Estimates for ideal, clean interfaces

Task: estimate the surrogate r²SCAN+rVV10 result for cubic LaZn (111)/cubic Nb (110).
Answer: work per unit area to separate the interface into two free surfaces 2.65 J/m²

Task: estimate the surrogate r²SCAN+rVV10 result for monoclinic NbTe2 (20-1)/hexagonal ZrNi3 (10-10).
Answer: work per unit area to separate the interface into two free surfaces 1.91 J/m²

Q: What does surrogate r²SCAN+rVV10 give for Ni (111) on top of SiC (110) (zinc blende type) (remark: this method failed its lab check)?
A: The reversible work per unit area to separate the interface into two free surfaces is 3.72 J/m².

Q: What does surrogate r²SCAN+rVV10 give for hexagonal SrPd5 (10-10)/cubic ZrB12 (110)?
A: The work per unit area to separate the interface into two free surfaces is 3.68 J/m².

Q: What does surrogate r²SCAN+rVV10 give for tetragonal V5Si3 (100)/cubic PtIn2 (110)?
A: The work per unit area to separate the interface into two free surfaces is 2.99 J/m².

Task: estimate the surrogate r²SCAN+rVV10 result for Zn (0001) on top of Sr-terminated orthorhombic perovskite-type SrZrO3 (101) (remark: this method failed a lab check: a work of adhesion's change between two substrates).
Answer: reversible work per unit area to separate the interface into two free surfaces 0.89 J/m²

Task: estimate the surrogate r²SCAN+rVV10 result for cubic La (111)/cubic PrMg (111).
Answer: work per unit area to separate the interface into two free surfaces 1.72 J/m²

Task: estimate the surrogate r²SCAN+rVV10 result for orthorhombic Sr3SiO (010)/orthorhombic CaPtO3 (110).
Answer: work per unit area to separate the interface into two free surfaces 3.34 J/m²

Q: What does surrogate r²SCAN+rVV10 give for trigonal Zr5Te6 (10-10)/hexagonal YSi2 (11-20)?
A: The work per unit area to separate the interface into two free surfaces is 1.09 J/m².

Task: estimate the surrogate r²SCAN+rVV10 result for Pm-3m YB6(111) on Fm-3m YSe(100).
Answer: work per unit area to separate the interface into two free surfaces 1.09 J/m²

Q: What does surrogate r²SCAN+rVV10 give for monoclinic In2Ge2O7 (010)/cubic C (111)?
A: The work per unit area to separate the interface into two free surfaces is 1.07 J/m².

Task: estimate the surrogate r²SCAN+rVV10 result for Ag (111) on top of CuAl2-type Ta2Si (101) (remark: this method has passed no lab check, and failed one on pairs that react).
Answer: reversible work per unit area to separate the interface into two free surfaces 2.5 J/m²

Q: What does surrogate r²SCAN+rVV10 give for orthorhombic K2PtS2 (011)/cubic CaS (100)?
A: The work per unit area to separate the interface into two free surfaces is 0.33 J/m².

Task: estimate the surrogate r²SCAN+rVV10 result for cubic BaNbO3 (100)/cubic TiRe (110).
Answer: work per unit area to separate the interface into two free surfaces 2.73 J/m²

Q: What does surrogate r²SCAN+rVV10 give for monoclinic Ta2Te3 (20-1)/orthorhombic Sr3SiO (100) (remark: this method failed a lab check: work of separation)?
A: The work per unit area to separate the interface into two free surfaces is 0.99 J/m².

Task: estimate the surrogate r²SCAN+rVV10 result for trigonal Sb2Te (0001)/hexagonal LaCu2 (10-10).
Answer: work per unit area to separate the interface into two free surfaces 2.18 J/m²